# Learned estimates of DFT results for real and hypothetical materials

Ca21Ti6Tl7Cr7 (Fm-3m) was studied in ML-r²SCAN, where its energy change from FM to the most stable non-FM ordering equals -44 meV per magnetic atom.

a film of Cr (110) on Mo-ended Mo3Si (110) (A15 type) was studied in ML-r2SCAN+rVV10 (remark: this method failed a lab check), where its wetting angle equals 66 degrees.

Within ML-r2SCAN with spin–orbit coupling, strontium zinc scandium oxide (Sr3Zn5Sc2O11) (F-43m, no. 216) is found to have a r²SCAN energy gap with spin-orbit interaction of 2.63 eV.

the Y-Zr-Ni compound Y2ZrNi2 (Immm, no. 71) was studied in ML-r²SCAN, where its absorption cross section per unit volume of a small sphere in water from 400 to 700 nm equals 17.0 μm²/μm³.

Sr2PtAuAl4 (Amm2) was studied in ML-r²SCAN, where its stiffness matrix element C13 equals 28 GPa.

Within ML-r2SCAN+rVV10 shifted to the HSE06 gap, OPtSe (R-3m, no. 166) is found to have a refractive-index anisotropy at 589 nm of 0.89.

Within ML-r2SCAN+rVV10, AsBa2MgSb (P21/m, no. 11) is found to have a phonon free energy at 600 K of -220 meV atom⁻¹.

Within ML-r²SCAN, C2NbP2V3 (P3m1, no. 156) is found to have a stiffness matrix element C13 of 165 GPa.

Within ML-r2SCAN+U+rVV10, As5O18OsSr3 (R32, no. 155) is found to have a volume per atom of 13.9 Å³/atom.

Ru on the La site (Ru_La) in barium lanthanum bismuth oxide (Ba2LaBiO6) (C2/m, no. 12) (at the allowed chemical potentials that minimize its formation energy) was studied in ML-r2SCAN with HSE06 band edges (remark: further charges may be stable), where its defect formation energy ΔHD,q (q = +2, EF = EV) equals -2.76 eV.

Within ML-r²SCAN, Y4Ti5Ge2WC7 (F-43m) is found to have a N(EF) with SOC of 0.368 per eV per atom.

Ge3PSe3S (P21/c) was studied in ML-r²SCAN, where its max. phononic bandgap width equals 52 cm-1.

N on O's site in TaVO5 (P21/c) (in the growth that favours it most) was studied in ML-r2SCAN with HSE06 band edges (remark: further charges may be stable), where its defect formation energy ΔHD,q (q = +2, EF = EV) equals 0.24 eV.

potassium tin oxide (K4SnO4) (P-1, no. 2) was studied in ML-r²SCAN, where its ionic dielectric constant equals 4.53.

Fe4P3SiSr2 (P4mm, no. 99) was studied in ML-r²SCAN, where its spin polarization ratio at the Fermi energy (absolute value) equals 0.4 %.

Within ML-r²SCAN, As4Cu3F6O6 (Cm, no. 8) (temperature: 300 K) is found to have an upper cut-off frequency enclosing 50% of the integrated spectral thermal conductivity κ(ω) of 42.5 cm-1.

Within ML-r²SCAN, Ti2MoPt (Fm-3m) is found to have a reflectance at a wavelength of 450 nm of 62.1 %.

Within ML-r2SCAN+rVV10, C12H9Br2CoN2Zn (P-1, no. 2) is found to have a predicted band gap including spin-orbit coupling of 1.97 eV.

Within ML-r2SCAN+rVV10, a film of Pt (001) on RuO2 (110) (rutile type) is found to have an equilibrium interface separation deq of 1.51 Å.

Within ML-r²SCAN, ordered ThAl0.75Ga1.25 (P-6m2, no. 187) is found to have an ε2^inter(1.5 eV) of 31.2.

the Th-Ni-Fe compound Th2Ni2Fe (P4/mbm, no. 127) was studied in ML-r2SCAN+rVV10, where its Young's modulus of elasticity equals 70 GPa.

Ca7HfLa7Rh7Sn7 (R3m, no. 160) was studied in ML-r²SCAN, where its incompressibility K equals 62 GPa.

barium tantalum selenide (BaTa2Se6) (P-31m, no. 162) was studied in ML-r2SCAN+rVV10 shifted to the HSE06 gap, where its n(589 nm) equals 3.84.

the RuSb2 (110)/trigonal SiO2 (10-11) heterojunction, lattice match 2 was studied in ML-r2SCAN+rVV10 with HSE06 band edges, where its conduction-band edge of RuSb2 above that of SiO2 equals -3.65 eV.